Approximate values from a learned model for possibly hypothetical materials.

Calculations on an InSi electrode on Al2O3 with ML-DFT (r2SCAN) (remark: a learned potential made the glass) yield a unrelaxed work of separation of 0.79 J/m².
With ML-DFT (r2SCAN), we obtain for an AlTa electrode on HfO2 (remark: a learned potential made the glass) a unrelaxed work of separation of 2.23 J/m².